Machine-learning estimates, not calculations

## wurtzite GaN, nearest-neighbor pair of the nitrogen vacancy and tantalum replacing a gallium atom
ML-HSE06 results
binding energy for Ta_Ga(0) + v_N(-1) → Ta_Ga–v_N(-1): 2.19 eV

## HfO2 (Pca21), K_Hf-W_Hf complex
estimated HSE06 results
stabilization energy of the pair in K_Hf(-3) + W_Hf(-1) → K_Hf–W_Hf(-4): -0.21 eV

## θ-alumina (#12), pair made of interstitial Be and interstitial vanadium
ML-HSE06 hybrid DFT results
binding energy (Beᵢ⁰ + vanadiumᵢ⁰ -> (Beᵢ-vanadiumᵢ)⁰, energy cost of separating the pair): 0.87 eV

## zinc-blende CdTe, Ca on Cd's site next to interstitial C
surrogate HSE06 results
pair binding energy at total charge +2: 0.29 eV

## GaAs, Ta in interstitial configuration in the 0 charge state, zinc-blende
ML-estimated r2SCAN results
diffusion barrier: 1.64 eV

## zinc-blende InP, Mo substituting In and migrating via a In vacancy in charge state 0
ML-predicted r2SCAN results
migration barrier: 2.03 eV

## wurtzite AlN, nearest-neighbor pair of an extra, interstitial H atom and Se substituting for N
ML-predicted HSE06 results
binding energy evaluated at the conduction band's bottom: 0.64 eV

## 4H-SiC, Pt on Si's site next to Sb on Si's site
ML-estimated HSE06 results
binding energy (positive if they attract) (between neutral defects): 2.11 eV

## monoclinic ZrO2, complex of In in place of one Zr atom and substitutional W on the Zr sublattice
estimated HSE06 results
remark: shallow levels aren't counted
transition level above valence band (+1/0): 3.17 eV

## β-Ga2O3 (C2/m), complex of Si at a Ga site and a Ni_i interstitial
estimated HSE06 results
equilibrium binding energy at the host's own trapped hole's level: -0.78 eV

## α-quartz SiO2, -1 state of Al(i)
ML-r2SCAN results
migration barrier: 1.46 eV

## A-type La2O3, Nb_La-C_i complex
ML-HSE06 results
remark: shallow levels aren't counted
+6/+4 charge-state transition energy above the VBM: 2.45 eV

## bixbyite Sc2O3, Al at a Sc site next to substitutional C on the O sublattice
ML-predicted HSE06 results
binding energy (positive if they attract) (Al_Sc(0) + C_O(-2) → Al_Sc–C_O(-2)): 0.49 eV

## cubic ZnSe, Ca_Zn-Li_Zn pair
surrogate HSE06 results
remark: shallow levels aren't counted
0/-1 transition level relative to the CBM (downward): 2.34 eV

## wurtzite ZnO (P63mc), nearest-neighbor pair of interstitial H and interstitial C
ML-estimated HSE06 results
complex binding energy for total charge +1: 0.91 eV

## HfSiO4, Br substituting O and migrating via a O vacancy with charge -1, zircon-type
estimated HSE06 results
activation energy for migration: 4.46 eV

## crystalline InGaZnO4, with Ga and Zn ordered in rows, complex of F in place of one O atom and substitutional Hf on the Ga sublattice
surrogate HSE06 results
complex binding energy with E_F at mid-gap: -0.3 eV

## ZnS (F-43m), Ti migration by the vacancy mechanism, zinc-blende, on Zn's site, paired with a vacancy of Zn, charge 0
ML-predicted HSE06 results
migration barrier: 1.55 eV

## beta-Si3N4, Na_Si-Zr_Si complex
ML-predicted HSE06 results
complex binding energy, Na_Si(0) + Zr_Si(0) → Na_Si–Zr_Si(0): 0.53 eV